# Predictions of a model fitted to DFT for possibly hypothetical materials (not first-principles results)

Ba3Mg3IrAu2 [P-62m] by ML-r2SCAN => real part of the dielectric constant at a wavelength of 633 nm -5
TmCu2In2 [I4/mmm] by ML-r2SCAN => real part of the dielectric constant at a wavelength of 633 nm -4
LaCuGa2Al [I-4m2] by ML-r2SCAN => real part of the dielectric constant at a wavelength of 633 nm 2
LuCo3B2 [P6/mmm] by ML-r2SCAN => real part of the dielectric constant at a wavelength of 633 nm -1
MgHfPd2Bi2 [I-42d] by ML-r2SCAN => real part of the dielectric constant at a wavelength of 633 nm 15
Sr3La3Si8Pt8 [P4/mmm] by ML-r2SCAN => real part of the dielectric constant at a wavelength of 633 nm -2
perovskite-type ErRh3C by ML-r2SCAN => real part of the dielectric constant at a wavelength of 633 nm 15
Mg2SnN [P63/mmc] by ML-r2SCAN => real part of the dielectric constant at a wavelength of 633 nm -5
Mg3ZnP6Pd7 [Cm] by ML-r2SCAN => real part of the dielectric constant at a wavelength of 633 nm 0
CaCu4Sn2 [P42/mnm] by ML-r2SCAN => real part of the dielectric constant at a wavelength of 633 nm -6
Ni2CoSb [Pbca] by ML-r2SCAN => real part of the dielectric constant at a wavelength of 633 nm -4
ZrMn6Al6 [Imm2] by ML-r2SCAN => real part of the dielectric constant at a wavelength of 633 nm 0
CaMg8 [I4/mmm] by ML-r2SCAN => real part of the dielectric constant at a wavelength of 633 nm -27
GaSn9Sb2Pd13 [P-4m2] by ML-r2SCAN => real part of the dielectric constant at a wavelength of 633 nm -10
S3NbNi8 [R3m] by ML-r2SCAN => real part of the dielectric constant at a wavelength of 633 nm 0
W3Ru3Pt2 [Pmmm] by ML-r2SCAN => real part of the dielectric constant at a wavelength of 633 nm -4